Estimated by a model fitted to DFT

According to ML-predicted r2SCAN+rVV10, a film of NiSi (011) (Pnma) on TiTe2 (0001) (P-3m1) has a work of separation of 0.8 J/m². According to ML-predicted r2SCAN+rVV10, a film of TaNi2 (001) (I4/mmm) on BaS3 (001) (P-421m) (remark: this method failed a lab check: work of separation) has a work of separation of 3.1 J/m². According to ML-predicted r2SCAN+rVV10, a film of Ta3N5 (001) (Cmcm) on AgAlS2 (110) (I-42d) has a work of separation of 1.9 J/m². According to ML-predicted r2SCAN+rVV10, a film of TiAlN2 (001) (P4/mmm) [rock salt (100)] on ThNi2 (0001) (P6/mmm) has a work of separation of 3.5 J/m². According to ML-predicted r2SCAN+rVV10, a film of WSi2 (001) (I4/mmm) on Y2Ge2O7 (001) (P43212) (remark: this method failed a lab check: work of separation) has a work of separation of 1.5 J/m². According to ML-predicted r2SCAN+rVV10, P63/mmc C(0001) on P4/mmm FeNi(001) has a work of separation of 0.9 J/m². At the ML-predicted r2SCAN+rVV10 level, P63/mmc LiO(11-20) on F-43m BP(110) shows a work of separation of 1.6 J/m². At the ML-predicted r2SCAN+rVV10 level, P212121 BaGeO3(001) on I41/amd HfSiO4(110) shows a work of separation of 0.9 J/m². According to ML-predicted r2SCAN+rVV10, a film of GaN (10-10) (P63mc) on Li2PdO2 (001) (Immm) has a work of separation of 0.9 J/m². According to ML-predicted r2SCAN+rVV10, a film of Nb3Te4 (10-10) (P63/m) on ZrO2 (100) (P42/nmc) (remark: this method failed a lab check: work of separation) has a work of separation of 1.5 J/m². At the ML-predicted r2SCAN+rVV10 level, a film of Mg (10-11) (P63/mmc) on Ti2C (111) (Fd-3m) shows a work of separation of 2.7 J/m². At the ML-predicted r2SCAN+rVV10 level, I4/mmm Pt2Si(101) on Pnma Pt3Ge2(100) shows a work of separation of 3.2 J/m². According to ML-predicted r2SCAN+rVV10, a film of BaBiO3 (010) (C2/m) on In4Te3 (010) (Pnnm) has a work of separation of 0.6 J/m². At the ML-predicted r2SCAN+rVV10 level, P4/mmm CoPt(100) on Cmcm BaPd(111) shows a work of separation of 2.6 J/m². According to ML-predicted r2SCAN+rVV10, a film of NaHoS2 (10-14) (R-3m) on BaTiO3 (100) (Amm2) has a work of separation of 1.7 J/m². According to ML-predicted r2SCAN+rVV10, Al3Sc(111) on TaN(10−10) (tungsten carbide structure) (remark: this method has passed no lab check, and failed one on pairs that react) has a work of separation of 2.1 J/m².